Estimated by a model fitted to DFT

2H-MoS2 [P63/mmc], substitutional Se on the S site next to an interstitial F atom by ML-estimated HSE06 => binding energy (Fermi level at the conduction band's bottom) -0.03 eV
silicon, complex of Cu substituting for Si and a Cr_i interstitial by estimated HSE06 => binding energy of the neutral pair 2.13 eV